Task: estimate the ML-r2SCAN+U and HSE06 result for RuCaO4 in #14.
Answer: ε(0) 17

Q: What does ML-r2SCAN+rVV10 give for a-Zn–In–Mg–O (29.4 at.% Zn, 13.5 at.% In, 3.7 at.% Mg and 53.4 at.% O) (remark: a learned potential made the glass)?
A: The energy of formation is -1.7 eV/atom.

Q: What does ML-r2SCAN+rVV10 with HSE06 band edges give for Pca21 ZrO2(100) on Pnma SrV2O6(001), fit 3?
A: The VBO (ZrO2 relative to SrV2O6) is 0.3 eV.

Q: What does ML-r2SCAN+rVV10 with HSE06 band edges give for the fluorite-type barium fluoride (110)/lead(111) interface?
A: The n-type Schottky barrier height is 3.8 eV.

Q: What does ML-r2SCAN with HSE06 band edges give for a native La interstitial in La2CrWN6 in #43 (remark: further charges may be stable)?
A: The transition level ε(+1/0) measured from the VBM is 1.8 eV.

Q: What does ML-r2SCAN give for a neutral Cu monovacancy in InCuGe2Se4 in #47 (Cu-rich)?
A: The formation enthalpy is 0.1 eV.

Task: estimate the ML-r2SCAN result for the TiAl2/InAlP2(110) interface.
Answer: γ_int 0.9 J m-2

Task: estimate the ML-r2SCAN, quasi-harmonic to first order result for LaZnNiFeO6 in #8.
Answer: mean linear thermal expansion coefficient at room temperature from r2SCAN 8 ×10⁻⁶ K⁻¹